Task: estimate the ML-DFT-r2SCAN result for a (010) slab of Al3PS3 [Pmn2_1, orthorhombic].
Answer: r²SCAN ΔE_ads(Cl) -0.4 eV

Q: What does an ML model of the study of adsorption in HSE06+D4 (starting from r²SCAN+rVV10's structures) give for the (210) surface of Ti3Ge [P42/n]?
A: The E_ads(O) from HSE06+D4 is -3.4 eV.

Q: What does an ML model of the study of adsorption in HSE06 (starting from r²SCAN's structures) give for a (10-11) slab of CrAu5Bi3Sb9 [P-3, trigonal]?
A: The ΔE_ads(CO) at the HSE06 level is -0.6 eV.

Q: What does ML-RPBE give for a (100) slab of Hf2RhGe2 [P4/mbm, tetragonal]?
A: The RPBE adsorption energy of N is -1.6 eV.

Task: estimate the ML-DFT-r2SCAN result for a (10-10) slab of V2InNi2AuC2 [P-6m2, hexagonal].
Answer: DFT-r2SCAN H2O adsorption energy -0.7 eV

Task: estimate the ML-RPBE result for the (100) surface of Y3Cu7In2 [I4/mmm].
Answer: RPBE adsorption energy of H -0.6 eV

Task: estimate the ML-RPBE result for the (111) surface of SnAl23 [Pm-3n].
Answer: RPBE adsorption energy of C 2.3 eV

Q: What does ML-RPBE give for a (0001) slab of Pt3Ge2 [P6_3/mmc, hexagonal]?
A: The RPBE adsorption energy of C is 3.6 eV.